Estimates, from a fitted model

# ML-estimated melting point [K]
Nd2Cs7Cl13 1095
K3 Li1 S4 Si1 1038
Mn1 Sb1 Ta1 1682
N1 Na1 O1 Ti1 1638
Ag1 H1 696
Cu3 In4 O9 1753
TaCu2 1535
Al7 Rb1 976